Machine-learning estimates for possibly hypothetical materials:

| Formula | Symmetry | System | Functional | Remark | Result |
|---|---|---|---|---|---|
| Si (100) with a V₃Ir overlayer, with Se segregation | - | - | ML-r2SCAN with HSE06 band edges | this method failed a lab check | n-type SBH 0.5 eV |
| GaNaS₂ | Pna2₁ | Ga monovacancy | ML-r2SCAN with HSE06 band edges | further charges may be stable | (0/1+) level relative to the valence band maximum 1.4 eV |
| 1L-SnO contacted by Au (111) | - | - | ML-r2SCAN+rVV10 | - | work of separation without relaxation 1.1 J m⁻² |
| orthorhombic GeS (100)/cubic pyrochlore Ca₂Nb₂O₇ (110) heterojunction | - | - | ML-r2SCAN+rVV10 with HSE06 band edges | - | valence band offset (GeS relative to Ca₂Nb₂O₇) 1.7 eV |
| AlP₀.₁₂₅As₀.₈₇₅/Al₀.₆₈₇₅Ga₀.₃₁₂₅As₀.₆₂₅P₀.₃₇₅ heterojunction (substrate: InP(110)) | - | - | ML-HSE06+SOC | this method failed a lab check | conduction band offset (Al₀.₆₈₇₅Ga₀.₃₁₂₅As₀.₆₂₅P₀.₃₇₅ relative to AlAs₀.₈₇₅P₀.₁₂₅) -0.1 eV |
| cubic LaTe (100) contact to rhombohedral NaHF₂ (01-12) | - | - | ML-r2SCAN+rVV10 with HSE06 band edges | this method failed a lab check | n-type SBH 1.1 eV |
| As₃LaSi | Pna2₁ | Si antisite on the As site | ML-r2SCAN with HSE06 band edges | further charges may be stable | (0/1+) level relative to the valence band maximum 0.1 eV |
| 1L-ZrS₃ contacted by Mg (10-10) | - | - | ML-r2SCAN+rVV10 with HSE06 band edges | this method failed a lab check | n-type SBH 0.1 eV |
| C₃WY₂ | P-3m1 | - | ML-r²SCAN | - | shear modulus 135 GPa |
| Bi₂FeNiTi₂(100) | I-42d | - | ML-r2SCAN+rVV10 | - | surface energy γ 1.7 J m⁻² |
| Al₃Nb₂O₁₈Zn₁₂ | R-3m | - | ML-r²SCAN | - | formation energy per atom -2.0 eV/atom |
| Te₄TlY | P4/nbm | - | ML-r²SCAN | - | direction-averaged phonon thermal conductivity of the isotopically pure crystal at 300 K from the Boltzmann transport equation with r2SCAN 0.6 W/mK |
| Zn₀.₄₃₇₅Hg₀.₅₆₂₅S/Al₀.₇₅In₀.₂₅As heterojunction (substrate: InP(001)) | - | - | ML-HSE06+SOC | this method failed a lab check | conduction band offset (In₀.₂₅Al₀.₇₅As relative to Hg₀.₅₆₂₅Zn₀.₄₃₇₅S) 1.1 eV |
| Si (100) with a CuSe₂ overlayer, with As segregation | - | - | ML-r2SCAN with HSE06 band edges | this method failed a lab check | n-type SBH 0.1 eV |
| AlCa₂Si₂(112) | Immm | - | ML-r²SCAN | - | E_ads(H) from r2SCAN -0.5 eV |
| adolfpateraite (KUO₂(SO₄)(OH)·H₂O) | - | (021) slab | ML-r²SCAN | - | IP 7.0 eV |